These calculated values have been blurred a little, so none is exact

* m-HfO2, Si on the Hf site beside Al on the Hf site: approximate HSE06 binding energy (positive if they attract) (Al_Hf(-1) + Si_Hf(0) → Al_Hf–Si_Hf(-1)) 0.85 eV